Machine-learning estimates, not calculations

Formula; Functional; Remark; Result
Pm3̄m ScRh₃(111) deposited on Fm3̄m LaTe(100); ML-predicted r²SCAN+rVV10; -; work per unit area to separate the interface into two free surfaces 2.4 J/m²
Cmcm BaPd(010) deposited on Fm3̄m Ag(111); ML-predicted r²SCAN+rVV10; -; work per unit area to separate the interface into two free surfaces 1.2 J/m²
P6/mmm LaCu2(10-11) on P63/mmc AuSn(10-11); ML-predicted r²SCAN+rVV10; -; work per unit area to separate the interface into two free surfaces 2.2 J/m²
Cmcm ScSi(001) deposited on I4₁/a SrZnF₄(001); ML-predicted r²SCAN+rVV10; this method failed a lab check: work of separation; work per unit area to separate the interface into two free surfaces 1.4 J/m²
P6₃/mmc TaS₂(0001) deposited on P3̄m1 Co₂AlSi₂(0001); ML-predicted r²SCAN+rVV10; -; work per unit area to separate the interface into two free surfaces 1 J/m²
Li(110) on KBr(110) (rock salt structure); ML-predicted r²SCAN+rVV10; this method failed a lab check: a work of adhesion's change between two substrates; reversible work per unit area to separate the interface into two free surfaces 0.4 J/m²
Fm-3m TiN(100) on Imm2 Cu2GeTe3(010); ML-predicted r²SCAN+rVV10; -; work per unit area to separate the interface into two free surfaces 0.7 J/m²
P6222 NbSi2(10-10) on Fm-3m ZrC(100); ML-predicted r²SCAN+rVV10; -; work per unit area to separate the interface into two free surfaces 2.6 J/m²
Pm-3m HoTl(110) on Fd-3m LuRh2(111); ML-predicted r²SCAN+rVV10; -; work per unit area to separate the interface into two free surfaces 3.4 J/m²
P-3m1 Sb2Te(0001) on Im-3m Mo(110); ML-predicted r²SCAN+rVV10; -; work per unit area to separate the interface into two free surfaces 2 J/m²
Pm3̄m YAg(110) deposited on Pnma NiSi(111); ML-predicted r²SCAN+rVV10; -; work per unit area to separate the interface into two free surfaces 2.9 J/m²
P4/mmm NbIr(101) on Pnma TiB(101); ML-predicted r²SCAN+rVV10; -; work per unit area to separate the interface into two free surfaces 4.5 J/m²
Pm3̄n W(100) deposited on P4/nmm InBi(001); ML-predicted r²SCAN+rVV10; -; work per unit area to separate the interface into two free surfaces 2.5 J/m²
Fm3̄m YP(100) deposited on P4₂/mnm CoGa₃(100); ML-predicted r²SCAN+rVV10; -; work per unit area to separate the interface into two free surfaces 1.3 J/m²
Pm3̄m SrHg(111) deposited on Fm3̄m YH₂(111); ML-predicted r²SCAN+rVV10; -; work per unit area to separate the interface into two free surfaces 1 J/m²
Fm3̄m Ni(111) deposited on Pnna BiNbO₄(110); ML-predicted r²SCAN+rVV10; this method failed a lab check: work of separation; work per unit area to separate the interface into two free surfaces 1.6 J/m²